The following values are all machine-learning estimates of the named functional's results, rather than calculations or measurements. Some random noise has been added.

ML-estimated HSE06 puts the binding energy of the complex (neutral pair from neutral constituents, energy released on pairing) for the (Cl_{Si} + Re_{Si}) complex in Si (silicon) at 2.15 eV.
The pair binding energy for neutral pair from neutral constituents (positive if bound) for interstitial Mn next to interstitial Pd in diamond cubic Si (Fd-3m), according to ML-estimated HSE06, is about 1.4 eV.
When an extra Li atom between lattice sites bound to a vacancy whose nearest neighbours include two Be in diamond-cubic germanium is treated with ML-estimated HSE06, the attachment energy (one extra neutral interstitial joining a neutral cluster, positive if bound) is 1.9 eV.
Within ML-estimated HSE06, the pairing energy for neutral pair from neutral constituents (energy cost of separating the pair) for the Pd–La complex (Pdᵢ–La(Si)) in diamond cubic Si (No. 227) comes to 2.40 eV.
According to ML-estimated HSE06, the binding energy of the complex for neutral defects (positive means attraction) for a defect pair of F on a lattice site and a Na interstitial defect in diamond-cubic germanium equals 1.4 eV.
Density functional theory with ML-estimated HSE06 puts the binding energy E<sub>b</sub> (positive = bound) for neutral defects for Ni on Ge's site next to vanadium on Ge's site in zinc-blende SiGe (F-43m, an ordered alloy) at 0.9 eV.
ML-estimated HSE06 puts the binding energy Eb (energy cost of separating the pair) for neutral defects for substitutional cadmium paired with substitutional silver (CdSi–AgSi) in Si-I at about 0.89 eV.
ML-estimated HSE06 puts the stepwise interstitial binding energy for one Au atom in an interstitial position held at a vacancy with three In on neighbouring lattice sites in diamond-cubic Ge (remark: all defects neutral) at 3.3 eV.
For a dopant-vacancy complex of composition C2SV in diamond-cubic Ge, the ML-estimated HSE06 total complex binding energy (summed formation energies of the neutral constituents minus that of the neutral cluster) is 2.63 eV.
In ML-estimated HSE06, the binding energy (neutral defects, energy released on pairing) associated with interstitial Co next to interstitial Sc in zinc-blende SiGe (F-43m, an ordered alloy) is about 1.6 eV.
Entry for the (Zr_Ge–Zr_i) defect complex in diamond-cubic Ge (Fd-3m): ML-estimated HSE06 E_b for neutral pair from neutral constituents (energy released on pairing) = 1.92 eV.
With the ML-estimated HSE06 functional, the E$_{bind}$ (neutral defects, positive if bound) for Ge-site Ru complexed with the B interstitial in zinc-blende Si$_{0.5}$Ge$_{0.5}$ (ordered alloy) works out to 2.3 eV.
